Calculated results with some random noise added

compound & symmetry & case & functional & remark & result \\
\hline
elemental silicon & - & (Vac_Si–Se_Si) defect complex & approximate HSE06 & - & binding energy (positive if they attract) (between neutral defects) 2.56 eV \\
fluorite calcium difluoride & - & (Na_Ca–La_Ca) defect complex & approximate HSE06 & - & binding energy (positive if they attract) (La_Ca(0) + Na_Ca(-1) → La_Ca–Na_Ca(-1)) 0.46 eV \\
bixbyite yttrium sesquioxide & - & (Oᵢ–Ge_Y) defect complex & approximate HSE06 & the host may rearrange around Ge_Y–O_i(+3) & transition level below conduction band (+3/+2) 4.57 eV \\
aluminium arsenide & - & Ti interstitial migration, charge state +1, unpaired electrons: 3 & approximate r2SCAN & - & migration barrier (in all three dimensions) 1.68 eV \\
α-quartz SiO2 & P3221 & As on Si's site next to As on Si's site & approximate HSE06 & - & binding energy (positive if they attract) (As_Si(+1) + As_Si(+1) → As_Si–As_Si(+2)) -0.77 eV \\
α-tin(II) oxide & P4/nmm, tetragonal & (Y_Sn–F_O) defect complex & approximate HSE06 & F_O–Y_Sn(+2) has rearranged away from the named sites; F_O–Y_Sn(0) has rearranged away from the named sites & transition level above valence band (+2/0) 0.62 eV \\
wurtzite GaN & P63mc & Li on Ga's site next to interstitial Be & approximate HSE06 & Li_Ga–Be_i can rearrange into a lower defect & binding energy (positive if they attract) (Li_Ga(-1) + Be_i(+2) → Li_Ga–Be_i(+1)) 2.94 eV \\
β-Si3N4 & P63/m & C on Si's site next to Hf on Si's site & approximate HSE06 & - & binding energy (positive if they attract) (between neutral defects) 1.59 eV \\
β-gallium sesquioxide & - & (Ge_Ga–Al_Ga) defect complex & approximate HSE06 & - & binding energy (positive if they attract) (between neutral defects) -0.24 eV \\
α-aluminum(III) oxide & - & (Cuᵢ–N_O) defect complex & approximate HSE06 & - & binding energy (positive if they attract) (N_O(+1) + Cu_i(+2) → N_O–Cu_i(+3)) 0.09 eV \\
titanium(IV) oxide & I4₁/amd, tetragonal & O-vacancy-assisted migration of O-site Cl, anatase, charge state +3 & approximate r2SCAN & The r2SCAN search in 96 sites also met a path whose top is at only about 1.5 eV & migration barrier (in all three dimensions) 1.27 eV \\
zinc-blende SiGe & F-43m & As on Si's site next to interstitial F, an ordered alloy & approximate HSE06 & As_Si–F_i(+2) can rearrange into a lower defect; F_i(+1) can rearrange into a lower defect; F_i can rearrange into a lower defect & binding energy (positive if they attract) (Fermi level at the valence band's top) -0.5 eV \\
germanium & - & (Sb_Ge–As_Ge) defect complex & approximate HSE06 & - & binding energy (positive if they attract) (As_Ge(+1) + Sb_Ge(+1) + 2 e⁻ → As_Ge–Sb_Ge(0)) 0.01 eV \\
InGaZnO4 & P2/m & N on O's site, an ordered alloy & approximate HSE06 & N_O(+5) may not be converged; N_O(+4) may not be converged & transition level above valence band (+5/+4) 0.42 eV \\
magnesium monoxide & - & (Ti_Mg–B_Mg) defect complex & approximate HSE06 & B_Mg–Ti_Mg(-2) has rearranged away from the named sites; the host may rearrange around B_Mg–Ti_Mg(-2); some electrons of B_Mg–Ti_Mg(-2) may be the host's own; B_Mg–Ti_Mg can rearrange into a lower defect & transition level above valence band (-1/-2) 5.96 eV \\
monoclinic hafnium(IV) oxide & - & (Nᵢ–Nb_Hf) defect complex & approximate HSE06 & Nb_Hf–N_i can rearrange into a lower defect; N_i can rearrange into a lower defect & binding energy (positive if they attract) (between neutral defects) 2.66 eV \\
molybdenite (moly disulfide) & P6₃/mmc, hexagonal & (Hᵢ–N_S) defect complex & approximate HSE06 & - & binding energy (positive if they attract) (between neutral defects) 3.57 eV \\
gallium monoarsenide & - & (Vac_Ga–Be_Ga) defect complex & approximate HSE06 & Be_Ga–v_Ga can rearrange into a lower defect; v_Ga can rearrange into a lower defect & binding energy (positive if they attract) (Be_Ga(-1) + v_Ga(0) → Be_Ga–v_Ga(-1)) 0.26 eV \\
2H-WS2 & P63/mmc & C on S's site next to N on S's site & approximate HSE06 & C_S–N_S(-2) has its parts in two layers; C_S–N_S(-3) has its parts in two layers; at or just beyond a band edge in HSE06 & transition level above valence band (-2/-3) 1.4 eV \\
monoclinic zirconium(IV) oxide & - & (Vac_Zr–Cl_O) defect complex & approximate HSE06 & Cl_O–v_Zr(+1) can rearrange into a lower defect; the host may rearrange around Cl_O–v_Zr(+1); Cl_O–v_Zr can rearrange into a lower defect; the host may rearrange around v_Zr(0); v_Zr can rearrange into a lower defect & binding energy (positive if they attract) (Cl_O(+1) + v_Zr(0) → Cl_O–v_Zr(+1)) 1.6 eV \\
strontium titanium trioxide & I4/mcm, tetragonal & W interstitial migration, tetragonal, charge state +6 & approximate HSE06 & In r2SCAN a form with the displaced host atom further from the guest, or the host further rearranged, lies up to 0.1 eV below the lowest compact form & migration barrier (in all three dimensions) 4.05 eV \\
wurtzite BeO & P63mc & vacancy of O next to interstitial H & approximate HSE06 & the atom fills the vacancy & binding energy (positive if they attract) (v_O(0) + H_i(+1) → v_O–H_i(+1)) 4 eV \\
germanium(IV) oxide & P3₁21, trigonal & B interstitial migration, α-quartz, charge state +3 & approximate HSE06 & r2SCAN's barrier changed by +0.32 eV from the smaller supercell to the larger, so it may not be converged in the cell's size & migration barrier (along [0 0 1]) 1.13 eV \\
hafnium zirconate & Pc, monoclinic & (Y_Hf–Mg_Hf) defect complex, ordered alloy & approximate HSE06 & Mg_Hf–Y_Hf can rearrange into a lower defect & transition level above valence band (0/-1) 0.57 eV \\